Approximate values from a learned model for known or invented materials (not calculations).

## NaSr2IrO6 in Cmmm, neutral oxygen vacancy, O-rich
ML-r2SCAN results
formation energy: 0.95 eV

## Sr2CuO3 in Immm, neutral O vacancy, O-rich
ML-r2SCAN results
formation energy: 2.84 eV